Within ML-r²SCAN+rVV10, BiGeTe3 [P-31m] is found to have a phonon free energy at 298 K of -65 meV atom⁻¹.

NaHf2FeO6 [R-3] was studied in ML-r²SCAN+U, where its phonon free energy at 298 K equals 34 meV atom⁻¹.

cubic BrC2Na3O6Zn [Fd-3] was studied in ML-r²SCAN, where its phonon free energy at 298 K equals 50 meV atom⁻¹.

triclinic As5BBe4Cd2 [P-1] was studied in ML-r²SCAN, where its phonon free energy at 298 K equals 10 meV atom⁻¹.